Al3Sc(111) on top of Sn-terminated SrSnO3(010) by ML-r²SCAN+rVV10 (remark: this method failed a lab check) => interface separation energy 2.4 J/m²